Wherever a method is named below, the value is a machine-learned estimate of what it would give, not a calculation or measurement. Some random noise has been added.

Within ML-r2SCAN, the relaxed work of adhesion for Pt(001)/Y2Si2O7(110) (thortveitite structure) with 0.90 ML of Cl between film and substrate (remark: not checked against measurements) comes to 0.3 J/m².
Here the relaxed film-substrate work of separation for In(101) bonded to rock salt-type HfN(001) with 7.1e14 Zr atoms per square centimetre in between (remark: not checked against measurements) is given by ML-r2SCAN as about 3.1 J/m².
The short answer is that the ML-r2SCAN work of separation for Co(0001) bonded to molybdenum disilicide-type MoSi2(001) with a sheet density of 8.2e14 N atoms per cm² in between (remark: not checked against measurements) is about 2.7 J/m2.
Method: ML-r2SCAN+rVV10; property: relaxed work of separation (impurity left on the energetically preferred surface); structure: an interface holding F at a dose of 1.0e15 cm^-2 between Ru(0001) and YF3(001) (β-YF3 structure) (remark: this method failed a lab check: a work of adhesion's change between two substrates); value: 1.0 J/m².
Based on ML-r2SCAN, the impurity-modified work of separation for TiN(001) deposited over H impurities at 8.2e14 cm⁻² on ζ-Fe2N-type Mo2C(111) (remark: not checked against measurements) is estimated at about 1.2 J/m2.
The ML-r2SCAN result for the work of separation (relaxed, with the impurity staying on whichever surface gives the lower energy) of Os(0001)/GeO2(110) (rutile structure) with 0.42 ML of B between film and substrate (remark: not checked against measurements) is 1.3 J/m².
System: Nb(110) deposited over 2.3 Cl atoms per square nanometre on rock salt-type HfN(110) (remark: this method has passed no lab check, and failed one on pairs that react); functional: ML-r2SCAN+rVV10; interfacial work of separation (both surfaces relaxed, impurity retained by the one that binds it more strongly): about 2.2 J/m².
Density functional theory with ML-r2SCAN puts the relaxed film-substrate work of separation for CuZn(110) deposited over 4.6 atoms of O per square nanometre on MoB2(01-12) (rhombohedral MoB2 structure) (remark: not checked against measurements) at about 1.6 J/m2.
The table lists the ML-r2SCAN relaxed separation work (lower of the values for leaving the impurity on the film or on the substrate) for the Au(001)/Si-ended FeSi-type CoSi(111) stack with 3.0e14 atoms/cm² of S between the layers (remark: not checked against measurements) as 1.35 J/m².
[ML-r2SCAN] The interfacial work of separation for Ca(111) in contact with rock salt-type TiN(110) across an interface containing 4.0 Cl atoms per square nanometre (remark: not checked against measurements) is 2.2 J/m².
For reference, the ML-r2SCAN+rVV10 relaxed separation work (lower of the values for leaving the impurity on the film or on the substrate) for the Au(001)/Ta2B(101) (CuAl2 structure) stack with S at 3.1 atoms per nm² between the layers (remark: this method has passed no lab check, and failed one on pairs that react) is 2.3 J/m².
For the work of separation (relaxed separated slabs minus the joined interface, per unit area, with the impurity on its preferred side) of the Rh(111)/TiO2(101) (rutile structure) boundary decorated with Cl at a dose of 1.0e15 cm^-2 (remark: not checked against measurements), ML-r2SCAN yields about 0.01 J/m².
ML-r2SCAN | the interface between Ag(111) and Ti-ended Ti5Si3(0001) (Mn5Si3 structure) containing 12.5 atoms of N per square nanometre (remark: not checked against measurements) | relaxed work of separation (cost per unit area of detaching the film, with the impurity on the more favourable face) | 0.9 J/m2
Within ML-r2SCAN, the impurity-modified work of separation for Rh(111)/Si-ended X1 oxyorthosilicate-type La2SiO5(010) with H impurities at 8.1e14 cm⁻² between film and substrate (remark: not checked against measurements) comes to 0.5 J/m².
The ML-r2SCAN+rVV10 prediction for the relaxed work of adhesion of an interface holding C at a dose of 4.2e14 cm^-2 between Ag(001) and Mo2N(001) (anti-anatase structure) (remark: this method has passed no lab check, and failed one on pairs that react) is about 1.5 J/m2.
In the ML-r2SCAN description of Pt(001) on RuO2(100) (rutile structure) with O at 6.0 atoms per nm² trapped beneath the film (remark: not checked against measurements), the impurity-modified work of separation is 1.52 J/m².
For Rh(001) on scheelite-type BaWO4(001) with 4.8 atoms/nm² of C between them (remark: this method failed a lab check: a work of adhesion's change between two substrates), the relaxed interfacial work of separation at the ML-r2SCAN+rVV10 level of theory is about 0.7 J/m2.
